In0.9375Ga0.0625As/In0.5625Al0.4375As on InP(110) by ML-HSE06 + SOC (remark: this method failed a lab check) -> band offset CBM(In0.5625Al0.4375As) − CBM(In0.9375Ga0.0625As) 0.54 eV
Zn0.5625Mg0.4375Se/Zn0.75Cd0.25S0.4375Te0.5625 on GaAs0.125Sb0.875(001) by ML-HSE06 + SOC (remark: this method failed a lab check) -> band offset CBM(Zn0.75Cd0.25S0.4375Te0.5625) − CBM(Zn0.5625Mg0.4375Se) -0.06 eV
In0.5625Ga0.4375As/Hg0.6875Cd0.1875Mg0.125S0.875Se0.125 on In0.875Al0.125As(001) by ML-HSE06 + SOC (remark: this method failed a lab check) -> band offset CBM(Hg0.6875Cd0.1875Mg0.125S0.875Se0.125) − CBM(In0.5625Ga0.4375As) -0.27 eV
interface of InAs with In0.0625Al0.1875Ga0.75Sb, (110) orientation, at the in-plane lattice constant of In0.375Al0.625Sb by ML-HSE06 + SOC (remark: this method failed a lab check) -> band offset CBM(In0.0625Al0.1875Ga0.75Sb) − CBM(InAs) 0.97 eV
Ge/Al0.5625Ga0.4375As on InP(110) by ML-HSE06 + SOC (remark: this method failed a lab check) -> band offset CBM(Al0.5625Ga0.4375As) − CBM(Ge) 0.59 eV
In0.1875Ga0.8125Sb/In0.6875Ga0.3125As0.375Sb0.625 on In0.3125Ga0.6875Sb(001) by ML-HSE06 + SOC (remark: this method failed a lab check) -> band offset CBM(In0.6875Ga0.3125As0.375Sb0.625) − CBM(In0.1875Ga0.8125Sb) -0.36 eV
interface of In0.8125Ga0.1875As0.6875P0.3125 with GaSb0.4375As0.5625, (001) orientation, at the in-plane lattice constant of GaAs by ML-HSE06 + SOC (remark: this method failed a lab check) -> band offset CBM(GaAs0.5625Sb0.4375) − CBM(In0.8125Ga0.1875As0.6875P0.3125) 0.56 eV
AlAs0.9375Sb0.0625/GaAs on In0.375Al0.625As(001) by ML-HSE06 + SOC (remark: this method failed a lab check) -> band offset CBM(GaAs) − CBM(AlAs0.9375Sb0.0625) -0.31 eV
interface of GaSb0.3125As0.6875 with Cd0.6875Zn0.3125Se, (110) orientation, at the in-plane lattice constant of GaSb by ML-HSE06 + SOC (remark: this method failed a lab check) -> band offset CBM(Zn0.3125Cd0.6875Se) − CBM(GaAs0.6875Sb0.3125) 0.18 eV
interface of Al0.5In0.5As with InP, (001) orientation, at the in-plane lattice constant of GaSb by ML-HSE06 + SOC (remark: this method failed a lab check) -> band offset CBM(InP) − CBM(In0.5Al0.5As) -0.15 eV
interface of Hg0.0625Zn0.75Cd0.1875Se with AlAs, (110) orientation, at the in-plane lattice constant of GaAs by ML-HSE06 + SOC (remark: this method failed a lab check) -> band offset CBM(AlAs) − CBM(Hg0.0625Zn0.75Cd0.1875Se) 0.44 eV
interface of In0.875Al0.125As0.8125P0.1875 with Zn0.4375Mg0.5625S0.4375Se0.5625, (001) orientation, at the in-plane lattice constant of InP by ML-HSE06 + SOC (remark: this method failed a lab check) -> band offset CBM(Zn0.4375Mg0.5625S0.4375Se0.5625) − CBM(In0.875Al0.125As0.8125P0.1875) 0.79 eV
In0.0625Ga0.9375N/AlN on Al0.375Ga0.625N(10−10) by ML-HSE06 + SOC (remark: this method failed a lab check) -> band offset CBM(AlN) − CBM(In0.0625Ga0.9375N) 1.37 eV
InAs0.4375P0.5625/Al0.625Ga0.375Sb on InAs(110) by ML-HSE06 + SOC (remark: this method failed a lab check) -> band offset CBM(Al0.625Ga0.375Sb) − CBM(InAs0.4375P0.5625) 1.15 eV
interface of Ga0.5In0.5Sb with InAs, (001) orientation, at the in-plane lattice constant of GaP by ML-HSE06 + SOC (remark: this method failed a lab check) -> band offset CBM(InAs) − CBM(In0.5Ga0.5Sb) -0.28 eV
interface of Ge0.75Si0.25 with Ge0.21875Si0.78125, (001) orientation, at the in-plane lattice constant of Si0.25Ge0.75 by ML-HSE06 + SOC (remark: this method failed a lab check) -> band offset CBM(Si0.78125Ge0.21875) − CBM(Si0.25Ge0.75) -0.53 eV
interface of Ga0.4375In0.5625As with Ga0.875In0.125Sb, (001) orientation, at the in-plane lattice constant of InAs0.6875P0.3125 by ML-HSE06 + SOC (remark: this method failed a lab check) -> band offset CBM(In0.125Ga0.875Sb) − CBM(In0.5625Ga0.4375As) 0.79 eV
interface of AlSb0.6875As0.3125 with MgS0.125Se0.75Te0.125, (001) orientation, at the in-plane lattice constant of GaSb by ML-HSE06 + SOC (remark: this method failed a lab check) -> band offset CBM(MgS0.125Se0.75Te0.125) − CBM(AlAs0.3125Sb0.6875) -0.10 eV
InAs0.0625P0.9375/InSb on In0.125Al0.875Sb(001) by ML-HSE06 + SOC (remark: this method failed a lab check) -> band offset CBM(InSb) − CBM(InAs0.0625P0.9375) 0.37 eV
In0.5Al0.5As/InAs0.0625P0.9375 on GaAs0.5Sb0.5(001) by ML-HSE06 + SOC (remark: this method failed a lab check) -> band offset CBM(InAs0.0625P0.9375) − CBM(In0.5Al0.5As) -0.26 eV
interface of InSb0.9375P0.0625 with Mg0.4375Hg0.5625Te, (110) orientation, at the in-plane lattice constant of MgTe by ML-HSE06 + SOC (remark: this method failed a lab check) -> band offset CBM(Hg0.5625Mg0.4375Te) − CBM(InP0.0625Sb0.9375) 0.27 eV
interface of InP with In0.625Ga0.375As0.1875P0.8125, (001) orientation, at the in-plane lattice constant of InP by ML-HSE06 + SOC (remark: this method failed a lab check) -> band offset CBM(In0.625Ga0.375As0.1875P0.8125) − CBM(InP) 0.01 eV
AlAs/GaAs0.625P0.375 on GaSb(110) by ML-HSE06 + SOC (remark: this method failed a lab check) -> band offset CBM(GaAs0.625P0.375) − CBM(AlAs) -0.64 eV
In0.75Ga0.25As0.8125P0.1875/Si0.1875Ge0.8125 on GaAs(110) by ML-HSE06 + SOC (remark: this method failed a lab check) -> band offset CBM(Si0.1875Ge0.8125) − CBM(In0.75Ga0.25As0.8125P0.1875) 0.32 eV
MgS0.9375Se0.0625/GaAs on InP(001) by ML-HSE06 + SOC (remark: this method failed a lab check) -> band offset CBM(GaAs) − CBM(MgS0.9375Se0.0625) -0.88 eV
interface of Zn0.375Hg0.625Te with Mg0.8125Cd0.1875Te, (001) orientation, at the in-plane lattice constant of CdTe by ML-HSE06 + SOC (remark: this method failed a lab check) -> band offset CBM(Cd0.1875Mg0.8125Te) − CBM(Hg0.625Zn0.375Te) 1.38 eV
interface of Cd0.8125Mg0.1875Se with Al0.3125In0.6875As, (001) orientation, at the in-plane lattice constant of InP by ML-HSE06 + SOC (remark: this method failed a lab check) -> band offset CBM(In0.6875Al0.3125As) − CBM(Mg0.1875Cd0.8125Se) 0.16 eV
interface of GaSb0.5As0.5 with InP0.5625As0.4375, (001) orientation, at the in-plane lattice constant of GaSb by ML-HSE06 + SOC (remark: this method failed a lab check) -> band offset CBM(InAs0.4375P0.5625) − CBM(GaAs0.5Sb0.5) -0.17 eV
interface of Ga0.875In0.125As with In0.75Al0.125Ga0.125As, (110) orientation, at the in-plane lattice constant of InP by ML-HSE06 + SOC (remark: this method failed a lab check) -> band offset CBM(In0.75Al0.125Ga0.125As) − CBM(In0.125Ga0.875As) 0.10 eV
interface of InP with Ga0.375In0.625As, (001) orientation, at the in-plane lattice constant of MgS0.9375Te0.0625 by ML-HSE06 + SOC (remark: this method failed a lab check) -> band offset CBM(In0.625Ga0.375As) − CBM(InP) -0.34 eV
interface of MgTe0.125S0.875 with Ge0.53125Si0.46875, (001) orientation, at the in-plane lattice constant of Ge by ML-HSE06 + SOC (remark: this method failed a lab check) -> band offset CBM(Si0.46875Ge0.53125) − CBM(MgS0.875Te0.125) -0.57 eV
interface of Cd0.9375Mg0.0625Se0.5625Te0.4375 with Hg0.5Cd0.5Se0.625Te0.375, (001) orientation, at the in-plane lattice constant of CdS0.4375Te0.5625 by ML-HSE06 + SOC (remark: this method failed a lab check) -> band offset CBM(Hg0.5Cd0.5Se0.625Te0.375) − CBM(Cd0.9375Mg0.0625Se0.5625Te0.4375) -0.69 eV